Estimates for ideal, clean interfaces

Within ML-r²SCAN+rVV10, a cubic Co2FeAl(100)/orthorhombic CoGe2(111) junction is found to have a work of separation of 4.01 J/m².
P63mc ZnS(0001)A on Fd-3m C(100) was studied in ML-r²SCAN+rVV10, where its work of separation equals 2.62 J/m².